Approximate values from a learned model

| Formula | Space group | Case | Functional | Remark | Result |
|---|---|---|---|---|---|
| ThRhTe | F-43m | (110) surface | ML-r2SCAN meta-GGA | - | ionization potential 3.4 eV |
| triclinic Sr9Rb2KS12 | P-1, No. 2 | - | ML-HSE06 hybrid DFT | - | estimated band gap 0.9 eV |
| Si3N4(0001) (α-silicon nitride type)/Tl(0001) interface | - | - | ML-r²SCAN+rVV10 | this method failed a lab check | separation work 0.8 J/m² |
| C2/m Al2O3(100) on Fm-3m Li2O(111) | - | - | ML-r²SCAN+rVV10 | this method failed a lab check | ideal work of separation (W_sep) 0.8 J/m² |
| monoclinic PbRb2O2 | P21/c, No. 14 | - | ML-r²SCANh | - | estimated band gap 2.9 eV |
| Ti5Ge3O | P63/mcm | - | ML-r2SCAN meta-GGA | - | plasma energy ħω_p 2.4 eV |
| HfO2–Lu2O3 glass (85.1 mol% HfO2, 14.9 mol% Lu2O3) | - | - | ML-r²SCAN with HSE06's shift | a learned potential made the glass; this method failed a lab check | estimated Tauc band gap 5.5 eV |
| Sr(111) on C(111) (diamond structure) | - | - | ML-r²SCAN+rVV10 with HSE06 band edges | - | n-SBH 3.6 eV |